Machine-learning estimates, not calculations

cubic AuZn(100) covered by MAX-phase Zr2InN(0001) | ML-predicted r2SCAN+rVV10 | work of separation: 3.47 J m-2
I-43d Sc4C3(100) on Ia-3 In2O3(100) | ML-predicted r2SCAN+rVV10 | work of separation: 3.49 J m-2
hexagonal niobium gallium carbide (0001) covered by β-MoTe2(001) | ML-predicted r2SCAN+rVV10 | work of separation: 2.11 J m-2
pyrite-type palladium diarsenide (100) covered by orthorhombic V3B4(001) | ML-predicted r2SCAN+rVV10 | work of separation: 3.22 J m-2
orthorhombic cobalt monoboride (001) covered by CrB-type tantalum monoboride (010) | ML-predicted r2SCAN+rVV10 | work of separation: 5.59 J m-2
tetragonal Nb4N5(001) covered by tetragonal Mo5Ge3(100) | ML-predicted r2SCAN+rVV10 | work of separation: 2.03 J m-2
cubic lanthanum monoselenide (100) covered by fcc platinum(111) | ML-predicted r2SCAN+rVV10 | work of separation: 3.07 J m-2
P4/nmm LaOF(100) on P-1 Te3SeO8(001) | ML-predicted r2SCAN+rVV10 | work of separation: 0.5 J m-2
orthorhombic Ba5Sb4(201) covered by cubic AuZn(110) | ML-predicted r2SCAN+rVV10 (remark: this method failed a lab check: work of separation) | work of separation: 1.52 J m-2
I4/mmm VNi3(101) on I4/mmm In(101) | ML-predicted r2SCAN+rVV10 | work of separation: 3.35 J m-2
tetragonal bismuth oxyselenide (103) covered by orthorhombic strontium pyrotantalate (010) | ML-predicted r2SCAN+rVV10 | work of separation: 0.63 J m-2
cubic LaPb3(110) covered by cubic YPd3(100) | ML-predicted r2SCAN+rVV10 | work of separation: 2.48 J m-2